# Values estimated by a neural network for possibly hypothetical materials (not simulated directly)

## CsRbMoS4 (No. 11)
ML-r2SCAN+rVV10 results
energy separation to the next valence band of the same spin: 0.00 eV

## BaPa2Mn7O16 (No. 12)
ML-r2SCAN+U results
energy separation to the next valence band of the same spin: 0.12 eV

## LiCuCrF6 (No. 15)
ML-r2SCAN+U results
energy separation to the next valence band of the same spin: 0.00 eV

## Fr2K5Ba2Eu2Sb5 (Cmm2)
ML-r2SCAN+rVV10 results
energy separation to the next valence band of the same spin: 0.00 eV

## Cs2V2Cu3WBr2O10 (P21)
ML-r2SCAN+U results
energy separation to the next valence band of the same spin: 0.01 eV

## SZrFeO6 (P42nm)
ML-r2SCAN+U results
energy separation to the next valence band of the same spin: 0.00 eV

## FrLiMoCl6 (No. 5)
ML-r2SCAN+U+rVV10 results
energy separation to the next valence band of the same spin: 0.06 eV

## ZnCoB6H18 (No. 2)
ML-r2SCAN+rVV10 results
energy separation to the next valence band of the same spin: 0.30 eV

## NiGeSeO6 (No. 163)
ML-r2SCAN+U results
energy separation to the next valence band of the same spin: 0.00 eV

## Sb4CoFe3O12 (P1)
ML-r2SCAN+U results
energy separation to the next valence band of the same spin: 0.06 eV

## Sr3PuN4 (No. 42)
ML-r²SCAN results
energy separation to the next valence band of the same spin: 0.36 eV

## Mg3CrO8 (No. 186)
ML-r2SCAN+U results
energy separation to the next valence band of the same spin: 0.01 eV

## Y2CuPdO6 (No. 14)
ML-r2SCAN+U results
energy separation to the next valence band of the same spin: 0.01 eV

## Ta5Al5Ru4W6O40 (No. 13)
ML-r2SCAN+U results
energy separation to the next valence band of the same spin: 0.00 eV

## Cr(O2)Br2 (No. 2)
ML-r2SCAN+rVV10 results
energy separation to the next valence band of the same spin: 0.01 eV

## AgCrTiS4 (No. 46)
ML-r²SCAN results
energy separation to the next valence band of the same spin: 0.03 eV

## Li5AsO(CrO4)2 (No. 72)
ML-r2SCAN+U results
energy separation to the next valence band of the same spin: 0.00 eV

## CrVO5 (Pnma)
ML-r²SCAN results
energy separation to the next valence band of the same spin: 0.00 eV

## Ca3Pb5MnTi7O24 (No. 8)
ML-r2SCAN+U results
energy separation to the next valence band of the same spin: 0.43 eV

## V4ZnCr4O17 (No. 14)
ML-r2SCAN+U results
energy separation to the next valence band of the same spin: 0.01 eV

## Ca2CrNbO6 (No. 14)
ML-r2SCAN+U results
energy separation to the next valence band of the same spin: 0.02 eV

## Cr3Fe5Ge3Mo3O26 (No. 42)
ML-r2SCAN+U results
energy separation to the next valence band of the same spin: 0.07 eV

## CuFe2O(AsO4)2 (No. 62)
ML-r2SCAN+U results
energy separation to the next valence band of the same spin: 0.00 eV

## K4FeO4 (No. 14)
ML-r2SCAN+U results
energy separation to the next valence band of the same spin: 0.00 eV

## MgYCuFeO5 (P4mm)
ML-r2SCAN+U results
energy separation to the next valence band of the same spin: 0.69 eV

## Cu4Bi4MoSe2O17 (No. 11)
ML-r²SCAN results
energy separation to the next valence band of the same spin: 0.00 eV

## Li2NiSn3O8 (P4332)
ML-r2SCAN+U results
energy separation to the next valence band of the same spin: 0.00 eV

## MnSiRuF6 (No. 15)
ML-r2SCAN+U results
energy separation to the next valence band of the same spin: 0.01 eV

## Ca2Cu7(AsO4)6 (No. 55)
ML-r²SCAN results
energy separation to the next valence band of the same spin: 0.00 eV

## Pb2Cu(AlO3)2 (No. 14)
ML-r²SCAN results
energy separation to the next valence band of the same spin: 0.00 eV

## MnV4(PO4)6 (No. 2)
ML-r2SCAN+U results
energy separation to the next valence band of the same spin: 0.04 eV

## MnS2 (No. 136)
ML-r2SCAN+U results
energy separation to the next valence band of the same spin: 0.06 eV